ML estimates for real and hypothetical materials (not first-principles results):

| Crystal | Space group | Case | Functional | Remark | Result |
|---|---|---|---|---|---|
| IrY3O6 | R-3, #148 | C-for-O substitution | ML-hybrid DFT (HSE06) | further charges may be stable | transition level above valence band (0/-1) 1.39 eV |
| HgPbK2O4 | P1, #1 | interstitial Hg, Δμ at the growth limit of lowest defect ΔHf | ML-r2SCAN with HSE06 band edges | further charges may be stable | formation energy with Fermi level in mid gap 1.05 eV |
| Ni2GeSe4 | P-62c, #190 | - | ML-r2SCAN+U | - | mean linear thermal expansion at 300 K 11.8 ppm/K |
| ZnSrSi4O10 | P2_1, #4 | - | ML-DFT (r2SCAN) | - | electronic permittivity 2.52 |
| Au5Bi8Hf15LaBa3 | P-42m, #111 | - | ML-r2SCAN, from the Fermi surface | - | mean plasma frequency 2.50 eV |
| Zn4Y2As2Se5 | P-1, #2 | - | ML-DFT (r2SCAN) | - | predicted band gap 0.68 eV |
| KNdS2 (10-14) contacted by Ti3Al (10-10) | - | - | ML-r2SCAN+rVV10 with HSE06 band edges | this method failed a lab check; 4f levels left out | electron barrier 0.37 eV |
| Bi2Ti2Zr2Ca | P4/mmm, #123 | - | ML-r2SCAN+rVV10 | - | plasma frequency 2.17 eV |
| a-S-As (14 at.% As, balance S) | - | - | ML-r2SCAN+D3 | a learned potential made the glass | predicted gap without tail states 2.32 eV |
| Sc3RbS5O20 | P1, #1 | - | ML-DFT (r2SCAN) | - | energy of formation -2.24 eV per atom |
| P42/mnm MgSb2O6(001) on C2/m GaTe(20-1) | - | - | ML-r2SCAN+rVV10 | this method failed a lab check | work of separation 0.53 J/m² |
| amorphous Sc70Co30 oxynitride with 50% N | - | - | ML-DFT (r2SCAN) | a learned potential made the glass | static dielectric constant 22.9 |
| stack with a mixed oxide of aluminum (75%) and gadolinium (25%) between amorphous SiO2 and amorphous HfO2 | - | - | ML-DFT (r2SCAN) | a learned potential made the glass; this method failed a lab check; the HfO2 is largely crystalline | threshold shift -0.046 V |
| TiTe2 | P63mc | - | ML-r2SCAN+rVV10 | without LO-TO splitting | top optical phonon 270 cm⁻¹ |
| C32H32N2O3 | C2 | - | ML-r2SCAN+rVV10 | - | mean electron mass 8.7 electron masses |
| a-Te-Se-As-Si (28 at.% Se, 14 at.% As and 10 at.% Si, balance Te) | - | - | ML-r2SCAN+rVV10 | a learned potential made the glass | density 4.81 g/cm³ |
| a-Si30.6Zr2.4Te1.7O56.8N8.5 | - | - | ML-r2SCAN+rVV10 | a learned potential made the glass | density 2.68 g/cm³ |
| TiSrF6 | P-1, #2 | (010) surface | ML-DFT (r2SCAN) | - | surface energy 0.29 J/m² |
| Dy3O2F5 | Pnma, #62 | - | ML-DFT (r2SCAN) | - | mean electron mass 0.74 electron masses |
| La3Co7Ni2 | R-3m | - | ML-DFT (r2SCAN) | - | predicted band gap 0.00 eV |
| a-Bi-Pb-Ti-O (cation ratio Bi:Pb:Ti = 60:34:6) | - | - | ML-r2SCAN+rVV10 | a learned potential made the glass | formation energy -1.39 eV/atom |
| PdLaTe | P6_3/mmc, #194 | La vacancy hopping, path: the easiest | ML-r2SCAN on a learned potential's paths | - | migration barrier 2.28 eV |
| SnMgRa2Se5 | Cmc2_1, #36 | - | ML-r2SCAN+rVV10 | - | hole mass 1.46 m_e |
| SnHgF6 | P-1, #2 | - | ML-hybrid DFT (HSE06) | - | predicted band gap 4.18 eV |
| VAsO4F | P-4, #81 | (103) surface, from the bulk band edges | ML-r2SCAN+U | - | ionization potential 7.83 eV |
| W3Zr2Si4 | Pnma, #62 | (021) surface | ML-DFT (r2SCAN) | - | work function 4.26 eV |
| RhTe2 contact to monolayer Sb2Te3 | - | - | ML-r2SCAN+rVV10 with HSE06 band edges | this method failed a lab check | electron barrier 0.24 eV |
| GaAsSb (Sb content 81.25%)/CdSTe (Te content 12.5%) heterostructure, strained to InAs (110) | - | - | ML-HSE06 with spin–orbit coupling | this method failed a lab check | electron barrier from the first layer into the second -0.41 eV |
| Ti2GaCu | P4/mmm | (001) surface | ML-r2SCAN+rVV10 | - | surface energy 2.33 J/m² |
| PbLa2O4 | Pnma | interstitial La, in the growth that favours it most | ML-r2SCAN with HSE06 band edges | further charges may be stable | formation energy with Fermi level in mid gap 3.41 eV |
| InNiSmCaSi2 | P4/nmm, #129 | - | ML-DFT (r2SCAN) | - | shear modulus 47.5 GPa |
| a-Zn-Sn-Ga-O (cation ratio Zn:Sn:Ga = 62:26:12) | - | - | ML-r2SCAN+rVV10 | a learned potential made the glass | Young's modulus 108 GPa |